Rough figures, taken from calculations and perturbed at random.

Approximate dielectric-dependent hybrid+SOC predicts the electron barrier from the first layer into the second for β-Al1.25In0.5Ga0.25O3/β-Al0.25Ga1.75O3 on β-Al1.25In0.5Ga0.25O3(001) to be about -0.1 eV.
What does approximate HSE06+SOC give for the electron barrier from the first layer into the second of the In₀.₅Al₀.₃₁₂₅Ga₀.₁₈₇₅As/Zn₀.₈₁₂₅Cd₀.₁₈₇₅S₀.₄₃₇₅Te₀.₅₆₂₅ heterojunction, (110) orientation, at the in-plane lattice constant of InP (remark: this method failed a lab check: barrier for electrons)? 0.4 eV.
The approximate dielectric-dependent hybrid+SOC value of the electron barrier from the first layer into the second for the strontium germanate/LaGa₀.₇₅Al₀.₂₅O₃ heterojunction, (001) orientation, at the in-plane lattice constant of SrGeO₃ (remark: this method failed a lab check: barrier for electrons) is 3.0 eV.
For reference, the approximate HSE06+SOC electron barrier from the first layer into the second for the Al₀.₆₂₅In₀.₃₇₅Sb/Ga₀.₂₅In₀.₇₅As heterojunction, (001) orientation, at the in-plane lattice constant of GaSb is about -1.38 eV.
The approximate HSE06+SOC value of the electron barrier from the first layer into the second for the Ga₀.₅₆₂₅Al₀.₄₃₇₅As/Ga₀.₇₅Al₀.₂₅As heterojunction, (001) orientation, at the in-plane lattice constant of GaAs is about -0.1 eV.
For a system consisting of the PbTi₀.₂₅Hf₀.₇₅O₃/PbSn₀.₅Zr₀.₅O₃ heterojunction, (001) orientation, at the in-plane lattice constant of PbZr₀.₅Sn₀.₅O₃ (remark: this method failed a lab check: barrier for electrons), the approximate dielectric-dependent hybrid+SOC electron barrier from the first layer into the second is about 0.06 eV.
Our approximate HSE06+SOC estimate of the electron barrier from the first layer into the second for the Ga₀.₉₃₇₅In₀.₀₆₂₅Sb/aluminum antimonide heterojunction, (110) orientation, at the in-plane lattice constant of InAs₀.₆₈₇₅Sb₀.₃₁₂₅ is 0.73 eV.
The short answer is that the approximate HSE06+SOC electron barrier from the first layer into the second for the Ga₀.₈₁₂₅In₀.₁₈₇₅P/Ga₀.₆₈₇₅In₀.₃₁₂₅P heterojunction, (001) orientation, at the in-plane lattice constant of In₀.₄₃₇₅Al₀.₅₆₂₅P is about 0.0 eV.
Approximate HSE06+SOC | the Al₀.₈₁₂₅In₀.₁₈₇₅As/AlSb₀.₂₅As₀.₇₅ heterojunction, (001) orientation, at the in-plane lattice constant of GaAs | electron barrier from the first layer into the second | 0.01 eV
We consider the Ga₀.₆₂₅Al₀.₃₇₅P/Ga₀.₈₇₅Al₀.₁₂₅P heterojunction, (001) orientation, at the in-plane lattice constant of In₀.₀₆₂₅Al₀.₉₃₇₅P, for which the approximate HSE06+SOC electron barrier from the first layer into the second is about 0.10 eV.
The approximate dielectric-dependent hybrid+SOC data give the electron barrier from the first layer into the second for the LaY₀.₇₅Al₀.₂₅O₃/lanthanum scandate heterojunction, (001) orientation, at the in-plane lattice constant of LaScO₃ (remark: this method failed a lab check: barrier for electrons) as -0.3 eV.
Applied to the Al₀.₄₃₇₅In₀.₅₆₂₅P/Al₀.₁₂₅In₀.₈₇₅P heterojunction, (110) orientation, at the in-plane lattice constant of In₀.₅₆₂₅Al₀.₄₃₇₅P, approximate HSE06+SOC gives the electron barrier from the first layer into the second as 0.02 eV.
The entry for LaGa0.5Lu0.5O3/Sr0.5Pb0.5TiO3 on NdScO3(001) (remark: this method failed a lab check: barrier for electrons) records the approximate dielectric-dependent hybrid+SOC electron barrier from the first layer into the second as -2.9 eV.
Checked the approximate HSE06+SOC electron barrier from the first layer into the second for the Al₀.₅Ga₀.₅As₀.₆₂₅Sb₀.₃₇₅/Al₀.₀₆₂₅Ga₀.₉₃₇₅As₀.₃₇₅Sb₀.₆₂₅ heterojunction, (001) orientation, at the in-plane lattice constant of InP and got -0.4 eV.
For KTa0.25Sb0.75O3/La0.5Bi0.5Al0.25Lu0.75O3 on KTa0.25Sb0.75O3(001) (remark: this method failed a lab check: barrier for electrons), the approximate dielectric-dependent hybrid+SOC electron barrier from the first layer into the second is about 2.4 eV.
